Estimated by a model fitted to DFT

At the ML-estimated HSE06 level, a single P atom replacing O and one N atom in an interstitial position on neighbouring sites in HfO2 (space group Pca21) shows a Fermi-level-dependent binding energy at the host's own trapped hole's level of -4.09 eV. At the surrogate r2SCAN level, I_Si bound to a nearest-neighbour Si vacancy [+1] in SiC (3C) shows a diffusion barrier of 5.33 eV.